Estimated by a model fitted to DFT

With ML-estimated r²SCAN+rVV10, we obtain for P4/mmm MnPt(001) on Pm-3m AuZn(111) a work of separation per unit area of 3.1 J/m2.